Crystal & Functional & Remark & Formation energy [eV/atom] \\
\hline
Ni$_{0.77}$P$_{0.12}$Ir$_{0.11}$ metallic glass & ML-r²SCAN & a learned potential made the glass & -0.1 \\